Estimates from a network trained on simulations for materials that may not exist

ML-DFT (PBEsol) run on YCoSe in P42/mmc, tetragonal finished: bulk elastic modulus = 105 GPa
ML-DFT (PBEsol) run on Si45Mo24As2P in P4/mmm, tetragonal finished: bulk elastic modulus = 218 GPa
ML-r2SCAN meta-GGA run on Fe7SiRu in Cm, monoclinic finished: bulk elastic modulus = 184 GPa
ML-r2SCAN+rVV10 run on RuSnSi2As5 in P63/mmc finished: bulk elastic modulus = 50.2 GPa
ML-r2SCAN meta-GGA run on Ga3GeB8PIr in Pmc21, orthorhombic finished: bulk elastic modulus = 163 GPa
ML-r2SCAN+rVV10 run on GaSiAsS in R3m, rhombohedral finished: bulk elastic modulus = 36.0 GPa
ML-r2SCAN+rVV10 run on CsAu3S2 in P-3m1 finished: bulk elastic modulus = 18.6 GPa
ML-r2SCAN meta-GGA run on HgZn3Se3S in P-1, triclinic finished: bulk elastic modulus = 61 GPa